Values estimated by a neural network for possibly hypothetical materials (not calculations):

Ti2NbSi6 (space group P3121) by ML-r2SCAN → C_abs/V of a small sphere in water (700–1350 nm) 4.56 μm²/μm³
tetragonal TiAu6Co (space group I4/mmm, tetragonal) by ML-r2SCAN → C_abs/V of a small sphere in water (700–1350 nm) 4.08 μm²/μm³
orthorhombic In3MnY (space group Cmcm, orthorhombic) by ML-r2SCAN → C_abs/V of a small sphere in water (700–1350 nm) 4.64 μm²/μm³
orthorhombic Be2RhNiGd (space group F222, orthorhombic) by ML-r2SCAN → C_abs/V of a small sphere in water (700–1350 nm) 5.14 μm²/μm³
monoclinic Zn11B3Ir6Rh6 (space group P2_1/m, monoclinic) by ML-r2SCAN → C_abs/V of a small sphere in water (700–1350 nm) 6.08 μm²/μm³
monoclinic S3Re2Sn4 (space group C2/m, monoclinic) by ML-r2SCAN → C_abs/V of a small sphere in water (700–1350 nm) 3.35 μm²/μm³
tetragonal GaNi2La3 (space group P4/mmm, tetragonal) by ML-r2SCAN → C_abs/V of a small sphere in water (700–1350 nm) 5.43 μm²/μm³
tetragonal Sn4In2BiSr2 (space group I4/mmm, tetragonal) by ML-r2SCAN → C_abs/V of a small sphere in water (700–1350 nm) 3.04 μm²/μm³
tetragonal Hf2SnC (hafnium tin carbide) (space group P4/nmm, tetragonal) by ML-r2SCAN → C_abs/V of a small sphere in water (700–1350 nm) 6.06 μm²/μm³
AlZn4SiW2 (space group I4/m) by ML-r2SCAN → C_abs/V of a small sphere in water (700–1350 nm) 5.11 μm²/μm³
tetragonal Al2GaSnBa2 (space group P4mm, tetragonal) by ML-r2SCAN → C_abs/V of a small sphere in water (700–1350 nm) 4.06 μm²/μm³
monoclinic Au3Rh2Sr2 (space group C2/m, monoclinic) by ML-r2SCAN → C_abs/V of a small sphere in water (700–1350 nm) 5.59 μm²/μm³
Zr4AgInN2 (space group P-6m2) by ML-r2SCAN → C_abs/V of a small sphere in water (700–1350 nm) 5.09 μm²/μm³
orthorhombic Ge3Au5 (space group Pmm2, orthorhombic) by ML-r2SCAN → C_abs/V of a small sphere in water (700–1350 nm) 2.61 μm²/μm³
tetragonal Ir4CaY2Sb3 (space group P-4m2, tetragonal) by ML-r2SCAN → C_abs/V of a small sphere in water (700–1350 nm) 6.58 μm²/μm³
ZrIrBi (space group P4/nmm) by ML-r2SCAN+rVV10 → C_abs/V of a small sphere in water (700–1350 nm) 4.31 μm²/μm³
orthorhombic ZnRhY (space group Cmcm, orthorhombic) by ML-r2SCAN → C_abs/V of a small sphere in water (700–1350 nm) 6.07 μm²/μm³
hexagonal AlLu4GeC2 (space group P-6m2, hexagonal) by ML-r2SCAN → C_abs/V of a small sphere in water (700–1350 nm) 5.07 μm²/μm³
RhPt5Pd6 (space group P2/m) by ML-r2SCAN → C_abs/V of a small sphere in water (700–1350 nm) 2.14 μm²/μm³
triclinic Al3Ir4KGe (space group P1, triclinic) by ML-r2SCAN+rVV10 → C_abs/V of a small sphere in water (700–1350 nm) 5.78 μm²/μm³
tetragonal CuPt2Y (space group P4bm, tetragonal) by ML-r2SCAN → C_abs/V of a small sphere in water (700–1350 nm) 3.78 μm²/μm³
orthorhombic Au19Pd15Ag6Zr2 (space group Pmc2_1, orthorhombic) by ML-r2SCAN → C_abs/V of a small sphere in water (700–1350 nm) 4.58 μm²/μm³
orthorhombic SnRu6K5 (space group Immm, orthorhombic) by ML-r2SCAN → C_abs/V of a small sphere in water (700–1350 nm) 5.20 μm²/μm³
tetragonal Pd13Cr3 (space group I4/mmm, tetragonal) by ML-r2SCAN → C_abs/V of a small sphere in water (700–1350 nm) 3.69 μm²/μm³